{"compound": "BaSrAsBr", "space_group": "P-1, No. 2", "method": "ML-r2SCAN+rVV10", "mean electron effective mass [m_e]": 0.50}
{"compound": "Hg dissolved in Cu at 450 K", "method": "ML-r²SCAN", "free energy of segregation to grain boundaries [eV]": -0.54}
{"compound": "GaAs/Al0.625Ga0.375As0.6875P0.3125 on GaAs(110)", "method": "ML-HSE06 + SOC", "remark": "this method failed a lab check", "hole barrier from the first layer into the second [eV]": 0.46}
{"compound": "anti-CdI2-structured Nb2C (01−12) with a Zr (0001) overlayer", "method": "ML-r2SCAN+rVV10", "remark": "this method failed a lab check", "work of separation [J/m²]": 3.91}
{"compound": "Mg2Au9Zn3(100) slab", "space_group": "C222, No. 21", "method": "ML-r²SCAN", "work function [eV]": 4.59}
{"compound": "titanium(IV) carbide(0001) slab", "space_group": "P63/mmc, No. 194", "method": "ML-BEEF-vdW, on RPBE's structures", "adsorption energy of CO by BEEF-vdW [eV]": -2.08}
{"compound": "VNiSi4", "space_group": "C2/m, No. 12", "method": "ML-r²SCAN", "plasma frequency [eV]": 3.69}
{"compound": "AlV5W2", "space_group": "P-4m2, No. 115", "method": "ML-r²SCAN", "formation energy [eV/atom]": -0.10}
{"compound": "PdSr on amorphous HfO2", "method": "ML-r²SCAN", "remark": "a learned potential made the glass; this method failed a lab check", "effective work function [eV]": 3.34}
{"compound": "Pb3IrO8", "space_group": "Immm, No. 71", "system": "Ir and Pb on each other's sites, charge: 0", "method": "ML-r²SCAN", "energy to exchange two nearby atoms [eV]": 0.21}
{"compound": "Nb3In on amorphous SiO2", "method": "ML-r²SCAN", "remark": "a learned potential made the glass", "unrelaxed work of separation [J/m²]": 0.64}
{"compound": "monolayer PtSe2 on VN(100)", "method": "ML-r2SCAN+rVV10", "unrelaxed work of separation [J/m²]": 0.81}
{"compound": "Nb4Al6Tc2Ni3Pt", "space_group": "P2/m, No. 10", "method": "ML-PBEsol", "phonon-limited resistivity at 300 K [μΩ cm]": 47}
{"compound": "HfSc4C4", "space_group": "P-3m1, No. 164", "method": "ML-r²SCAN", "remark": "without LO-TO splitting", "highest zone-center phonon frequency [cm-1]": 661}
{"compound": "monolayer α-In2Se3 (octahedral In down) contacted by Ag (100)", "method": "ML-r2SCAN+rVV10 with HSE06 band edges", "remark": "this method failed a lab check", "electron barrier [eV]": -0.55}
{"compound": "KPt2AgAu2", "space_group": "Cmmm", "method": "ML-r²SCAN", "bulk modulus [GPa]": 112}